Formula; Space group; Method; Predicted band gap [eV]
cubic CaSi₇; #215; ML-GW (G0W0@r2SCAN); 0.62